Calculated results with some random noise added

When As on N's site next to Ca on Ga's site in wurtzite GaN (P63mc) is calculated with approximate HSE06 hybrid DFT (remark: As_N–Ca_Ga(+4) can rearrange into a lower defect; As_N–Ca_Ga(+4) may not be converged; As_N–Ca_Ga can rearrange into a lower defect; the host may rearrange around As_N–Ca_Ga(+4)), the (4+/3+) CTL above the VBM is 0.21 eV.
When Ba on Hf's site next to Ta on Hf's site in monoclinic HfO2 (P21/c) is calculated with approximate HSE06 hybrid DFT, the (2-/3-) CTL above the VBM is 5.77 eV.
We ran approximate HSE06 hybrid DFT on a nearest-neighbor V_{N}–Zn_{Al} pair in 2H-aluminum nitride and found that its (-/2-) CTL above the VBM is 5.07 eV.
When Ge on Si's site in beta-Si3N4 (P63/m) is calculated with approximate HSE06 hybrid DFT, the (0/2-) CTL above the VBM is 4.44 eV.